- Cr (P63/mmc), dilute Sc solute: ML-DFT-r2SCAN dissolution energy from the elemental solute 1.29 eV
- hexagonal hafnium metal (P6/mmm), single magnesium impurity atom: ML-DFT-r2SCAN dissolution energy from the elemental solute 0.43 eV